{"compound": "Cu3AgP8 (10-1) surface", "space_group": "P1", "method": "ML-r²SCAN", "VBM depth below vacuum [eV]": 4.80}
{"compound": "D03 Fe3Si(100)/tetragonal Cu2ZnGeSe4(001)", "method": "ML-r²SCAN+rVV10", "remark": "this method failed a lab check", "work per unit area to separate the interface into two free surfaces [J/m2]": 2.19}
{"compound": "AlTi in contact with a-HfO2, with 7 interfacial O atoms per nm²", "method": "ML-r²SCAN", "remark": "a learned potential made the glass", "unrelaxed work of separation [J/m2]": 3.20}
{"compound": "Cr3Pd (131) surface", "space_group": "Cmmm", "method": "ML-r²SCAN+rVV10", "work function Φ [eV]": 4.53}